# Values estimated by a neural network (not simulated directly)

| compound | symmetry | case | theory | lattice thermal diffusivity (D<sub>lat</sub>) [mm²/s] |
|---|---|---|---|---|
| Tl<sub>2</sub>O<sub>3</sub> | P-3m1, trigonal | absolute temperature 300 K | ML-r2SCAN | 1.40 |
| LaPbI<sub>4</sub> | C2/c, monoclinic | absolute temperature 300 K | ML-r2SCAN+rVV10 | 0.47 |
| In<sub>2</sub>WO<sub>6</sub> | Pnnm, orthorhombic | absolute temperature 300 K | ML-r2SCAN | 2.82 |
| Ca<sub>3</sub>ScP<sub>3</sub> | Pnma, orthorhombic | absolute temperature 300 K | ML-r2SCAN+rVV10 | 1.88 |
| BaSrSn2Mo2O12 | P21 | at 300 K | ML-r2SCAN | 0.71 |
| Sr<sub>2</sub>MnZrS<sub>5</sub> | Cmc2<sub>1</sub>, orthorhombic | absolute temperature 300 K | ML-r2SCAN | 0.86 |
| Hg2SnSiSb4 | I-4 | at 300 K | ML-r2SCAN | 0.81 |
| Lu8InSbSe3S10 | Pc | at 300 K | ML-r2SCAN | 0.72 |
| Cd<sub>2</sub>CoO<sub>4</sub> | Fddd, orthorhombic | absolute temperature 300 K | ML-r2SCAN | 1.56 |
| MgV<sub>4</sub>O<sub>10</sub> | Amm2, orthorhombic | absolute temperature 300 K | ML-r2SCAN+U | 1.41 |
| MgTaNbO<sub>6</sub> | P2<sub>1</sub>2<sub>1</sub>2, orthorhombic | absolute temperature 300 K | ML-r2SCAN | 1.67 |
| Rb<sub>3</sub>ReO<sub>5</sub> | P2<sub>1</sub>2<sub>1</sub>2<sub>1</sub>, orthorhombic | absolute temperature 300 K | ML-r2SCAN | 0.316 |